Neural-network predictions for materials that may not exist (not calculations).

Calculations on AgCd2GaS4 in Pmn21 with ML-r²SCAN+rVV10 yield a direction-averaged phonon thermal conductivity of the isotopically pure crystal at 300 K from the Boltzmann transport equation with r2SCAN of 1.8 W/(m K).
Calculations on amorphous Sb64Se22Ti14 with ML-r²SCAN with HSE06's shift (remark: a learned potential made the glass; this method failed a lab check) yield a predicted Tauc gap of 0.6 eV.
With ML-HSE06 on a learned potential's paths, we obtain for Ag migration by the interstitial mechanism in AgZnGaSe3 in Cm (charge: 1, path: the easiest) a migration barrier Em of 0.1 eV.
Calculations on tetragonal Ni9SiSb2 in P4/mmm with ML-r2SCAN yield a predicted energy gap of 0.0 eV.
With ML-r²SCAN+rVV10, we obtain for ZrS3 monolayer in contact with Ru(0001) an unrelaxed interfacial cleavage energy of 3.0 J/m2.
With ML-r²SCAN+rVV10, we obtain for amorphous Se57Ba34As9 (remark: a learned potential made the glass) an energy of formation from the elements of -1.2 eV atom⁻¹.
With ML-r²SCAN with HSE06's shift, we obtain for amorphous Sb43Se25Te17As15 (remark: a learned potential made the glass; this method failed a lab check) a predicted Tauc gap of 0.6 eV.
Calculations on a (100) slab of tetragonal titanium manganese chromium nitride (TiMn4Cr12N14) in P4mm with an ML model of the study of adsorption in HSE06+D4 (starting from r²SCAN's structures) yield an OH adsorption energy (HSE06+D4) of -0.9 eV.
With ML-r²SCAN+U+rVV10, we obtain for trigonal francium strontium manganese bromide (Fr2SrMnBr6) in P-3m1 a hole effective mass of 3.2 m₀.
With an ML model of a dielectric-dependent hybrid + spin-orbit coupling, we obtain for β-Al1.5In0.25Ga0.25O3/β-AlIn0.25Ga0.75O3 on β-Ga2O3(001) (remark: this method failed a lab check) a ΔEc (β-AlIn0.25Ga0.75O3 relative to β-Al1.5In0.25Ga0.25O3) of -0.3 eV.
Calculations on a neutral vacancy on the oxygen sublattice in rhombohedral nickel aluminum titanium oxide (NiAl2TiO6) in R3 (in the oxygen-rich limit) with ML-r2SCAN yield an energy of formation of 6.0 eV.
With ML-r2SCAN, we obtain for the BeSb/amorphous HfO2 interface (remark: a learned potential made the glass; this method failed a lab check) an effective work function of the metal on the dielectric of 3.7 eV.
With ML-r2SCAN, we obtain for a neutral vacancy on the iridium sublattice in trigonal strontium aluminum iridium oxide (SrAlIrO6) in P-31c (in the iridium-rich limit) an energy of formation of 6.5 eV.
Calculations on Ba2NdNbO6 in C2/m with ML-r2SCAN yield a static dielectric constant κ of 45.
With ML-r2SCAN, we obtain for amorphous Si78Y12Mg10 oxynitride with 37% N (remark: a learned potential made the glass) a predicted band gap including tail states of 3.5 eV.
With ML-r²SCAN+rVV10 with HSE06 band edges, we obtain for Cu3Au(111) on LiGaO2(100) (β-NaFeO2 structure) a Schottky barrier Φn of 2.0 eV.
Calculations on the (110) surface of MnFeAl2 in Pmmm with ML-r2SCAN yield an electron work function of 4.5 eV.
With ML-r²SCAN+rVV10, we obtain for monoclinic Y4BiSbSe2 in P2/m an E_f of -1.6 eV atom⁻¹.
Calculations on Nb3Os deposited on ZnTe(110) with ML-r2SCAN yield a γ_int of 1.1 J/m2.
Calculations on Ni on Sn's site in SnO2 in P42/mnm with ML-HSE06 (remark: further charges may be stable) yield an acceptor ionization energy (0/-) of 1.4 eV.
Calculations on the (10-11) surface of Th2SiH2S in P-6m2 with ML-r2SCAN yield a r2SCAN Ead(CO) of -1.7 eV.
Calculations on hexagonal CaAlZn intermetallic in P-62m with ML-r2SCAN yield an E_f of -0.3 eV atom⁻¹.
With ML-r²SCAN with HSE06 band edges, we obtain for manganese at the gallium position in cubic ordered Ga0.875Al0.125As in F-43m (remark: further charges may be stable) an acceptor ionization energy (0/-) of 0.3 eV.
With ML-r2SCAN, we obtain for the crystalline Mo3Ni/amorphous Al2O3 interface, with 4.5 interfacial O atoms per nm² (remark: a learned potential made the glass; this method failed a lab check) an effective work function of the metal on the dielectric of 4.6 eV.